Output of a DFT surrogate for materials that may not exist (not first-principles results).

When Cd in W at 800 K is calculated with ML-r2SCAN meta-GGA, the grain-boundary segregation free energy ΔG_seg is -1.42 eV. When cubic lithium beryllium titanium fluoride (LiBeTiF7) (space group P213) is calculated with ML-r²SCAN+U and PBEsol+U, the electronic dielectric constant is 2.09.